Machine-learning estimates, not calculations

At the ML-estimated r2SCAN+rVV10 level, an YGa2(11-20) [P6/mmm]/HfSi2(021) [Cmcm] junction shows an interface separation energy of 2.27 J m⁻².
At the ML-estimated r2SCAN+rVV10 level, La(001)/W2C(111) (remark: this method has passed no lab check, and failed one on pairs that react) shows a work of interfacial separation per unit area of 3.13 J m⁻².
According to ML-estimated r2SCAN+rVV10, a Ba3MgNb2O9(01-11) [P-3m1]/LaOS(201) [Cmce] junction has an interface separation energy of 1.5 J m⁻².
According to ML-estimated r2SCAN+rVV10, a Fe3O4(111) [Fd-3m]/ScAl3(111) [Pm-3m] junction has an interface separation energy of 2.58 J m⁻².
According to ML-estimated r2SCAN+rVV10, La(111)/Ni2Si(101) (remark: this method has passed no lab check, and failed one on pairs that react) has a work of interfacial separation per unit area of 3.22 J m⁻².
According to ML-estimated r2SCAN+rVV10, a SrTl(110) [Pm-3m]/LiRhO2(10-14) [R-3m] junction (remark: this method failed a lab check: work of separation) has an interface separation energy of 2.37 J m⁻².
According to ML-estimated r2SCAN+rVV10, a Co2AlSi2(0001) [P-3m1]/AuSn(10-10) [P63/mmc] junction has an interface separation energy of 1.81 J m⁻².
At the ML-estimated r2SCAN+rVV10 level, a WSi2(001) [I4/mmm]/BaMg2As2(10-11) [P-3m1] junction (remark: this method failed a lab check: work of separation) shows an interface separation energy of 1.03 J m⁻².
At the ML-estimated r2SCAN+rVV10 level, a ZrSi2(001) [Cmcm]/Mn2Au(001) [I4/mmm] junction shows an interface separation energy of 2.8 J m⁻².
At the ML-estimated r2SCAN+rVV10 level, an As(0001) [R-3m]/RuAl2(111) [Fddd] junction (remark: this method failed a lab check: work of separation) shows an interface separation energy of 1.3 J m⁻².
According to ML-estimated r2SCAN+rVV10, a WC(10-10) [P-6m2]/RuS2(100) [Pa-3] junction (remark: this method failed a lab check: work of separation) has an interface separation energy of 2.35 J m⁻².
At the ML-estimated r2SCAN+rVV10 level, a NbIr3(100) [Pm-3m]/SrNbO3(010) [Pnma] junction shows an interface separation energy of 3.96 J m⁻².
According to ML-estimated r2SCAN+rVV10, Fm-3m HoS(100) on P6/mmm LaGa2(10-12) has an interface separation energy of 1.32 J m⁻².
According to ML-estimated r2SCAN+rVV10, a ZrPtGe(101) [Pnma]/Cu(100) [Fm-3m] junction has an interface separation energy of 3.1 J m⁻².
According to ML-estimated r2SCAN+rVV10, Al3Sc(111)/KMgF3(110) (remark: this method failed a lab check: a work of adhesion's change between two substrates) has a work of interfacial separation per unit area of 0.54 J m⁻².
At the ML-estimated r2SCAN+rVV10 level, a K3Bi(10-11) [P63/mmc]/CuRhO2(01-12) [R-3m] junction shows an interface separation energy of 1.17 J m⁻².
At the ML-estimated r2SCAN+rVV10 level, a LaRh(010) [Cmcm]/Ni3Se2(10-11) [R32] junction shows an interface separation energy of 1.49 J m⁻².
According to ML-estimated r2SCAN+rVV10, a TiGa3(112) [I4/mmm]/LaS(100) [Fm-3m] junction has an interface separation energy of 1.39 J m⁻².
At the ML-estimated r2SCAN+rVV10 level, a MnPd(110) [P4/mmm]/RbTbSe2(0001) [R-3m] junction (remark: this method failed a lab check: work of separation) shows an interface separation energy of 0.48 J m⁻².
At the ML-estimated r2SCAN+rVV10 level, a Co2MnSi(110) [Fm-3m]/Hf5Te4(100) [I4/m] junction shows an interface separation energy of 1.49 J m⁻².
At the ML-estimated r2SCAN+rVV10 level, a MgAl2O4(100) [Fd-3m]/InGaAs2(001) [P-4m2] [zincblende (100)] junction shows an interface separation energy of 1.27 J m⁻².
According to ML-estimated r2SCAN+rVV10, an InP(100) [F-43m]/BaTiO3(010) [Amm2] junction has an interface separation energy of 0.84 J m⁻².
At the ML-estimated r2SCAN+rVV10 level, P6/mmm ThNi2(10-11) on Cmcm SnSe(010) (remark: this method failed a lab check: work of separation) shows an interface separation energy of 1.47 J m⁻².
At the ML-estimated r2SCAN+rVV10 level, Pm-3m Cu3Au(100) on P21/c Pd7Se2(10-1) shows an interface separation energy of 3.31 J m⁻².
At the ML-estimated r2SCAN+rVV10 level, Pm-3m MgPd(100) on I4/m Nb4N5(100) shows an interface separation energy of 2.29 J m⁻².
At the ML-estimated r2SCAN+rVV10 level, Fm-3m SrF2(110) on Pm-3m CsHgF3(110) shows an interface separation energy of 0.52 J m⁻².
According to ML-estimated r2SCAN+rVV10, In(101)/MoN-ended MoN(11−20) (remark: this method has passed no lab check, and failed one on pairs that react) has a work of interfacial separation per unit area of 2.03 J m⁻².
At the ML-estimated r2SCAN+rVV10 level, a BaCO3(001) [Pnma]/HfS2(0001) [P-3m1] junction shows an interface separation energy of 0.28 J m⁻².
At the ML-estimated r2SCAN+rVV10 level, a LaSF(101) [P4/nmm]/Te(10-10) [P3121] junction shows an interface separation energy of 0.32 J m⁻².
At the ML-estimated r2SCAN+rVV10 level, a MgH2(100) [P42/mnm]/GaO2H(100) [Pnma] junction shows an interface separation energy of 1.6 J m⁻².
According to ML-estimated r2SCAN+rVV10, R-3c LaCuO3(10-14) on Ia-3 Pr2O3(110) (remark: this method failed a lab check: work of separation) has an interface separation energy of 2.58 J m⁻².
At the ML-estimated r2SCAN+rVV10 level, Ce(001)/ZrN(001) (remark: this method has passed no lab check, and failed one on pairs that react) shows a work of interfacial separation per unit area of 2.47 J m⁻².